| Compound | Space group | Functional | Longitudinal sound velocity v_L [km/s] |
|---|---|---|---|
| orthorhombic Sr3Mg3In4 | #38 | ML-r²SCAN | 3.7 |